Output of a DFT surrogate for materials that may not exist (not simulated directly)

crystal; space group; method; remark; estimated energy gap [eV]
LiRa2ReO6; Fm-3m; ML-DFT-r2SCAN; -; 2.35
MgIn2CuWAu3; R3m; ML-DFT-r2SCAN; -; 0.00
SrThOs2Ir2Ga4; P-4m2; ML-DFT-r2SCAN; -; 0.00
K2TeS2; Cmc21; ML-r2SCAN+rVV10; -; 1.23
Mg15MnO16; P4/mmm; ML-r2SCAN+U; -; 3.58
Y2CoVN4; P21/c; ML-DFT-r2SCAN; -; 0.07
AcHo7W12O48; P3m1; ML-DFT-r2SCAN; 4f levels left out; 4.91
Ag6Au8Sn; R-3; ML-DFT-r2SCAN; -; 0.00